Estimates, from a fitted model

# ML-estimated band gap [eV]; ML-estimated highest phonon frequency [cm-1]; ML-estimated Debye temperature θ_D [K]
Ba2.4Sr1.6P2O9 6.63 1043 376
Cd0.7Zn0.3Te 1.70 173 176
Y2CoPdO6 1.41 632 437
Na0.08Li0.92AlMo2O8 4.12 1017 424
CsZnH3 (space group P63/mmc) 4.85 1544 196
Lu2Ge2S7 2.74 433 257
CsSr2Nb3S10 1.46 451 239
Tl0.9Sb1.1Te2S 0.65 261 141
LuFe2BiO6 (space group Pnma) 1.75 663 393
In4O3 1.29 505 272
BaZn3Se4 2.68 248 239
Li0.9Zn0.07Ge1.93Al0.1N3 3.82 868 637
Ge2TeS0.99Se0.01 0.83 273 202
HfAlS6 2.38 576 270
KNi2P2H3O8F2 4.82 2230 471
RbNbS2O7 3.77 1135 283
Li2SbCuS3 (space group P21/c) 1.72 418 275
Na2AlSO4F3 7.98 1249 482
CsPbBr0.66Cl2.34 2.81 155 142
YFe2SbO6 1.86 702 492
dicesium manganese tetrachloride (Cs2MnCl4) 5.08 248 171
Ti0.69Ge0.31O2 3.16 854 729
YMoN3 1.75 941 421
Cd3.9Hg0.1Sb2I3 1.79 174 133
ordered KCeTe0.5S1.5 2.29 267 228
O1.9S0.1Ti 2.63 805 641
Pr0.97Lu0.03GaSe3 1.71 265 231
Ba2GaTe4 1.02 216 156
NdCeO3 2.53 498 367
Zn0.83Sr0.17O 3.35 621 381
Yb0.96Gd0.04S 1.03 223 287
NH4FeI3 2.65 2001 165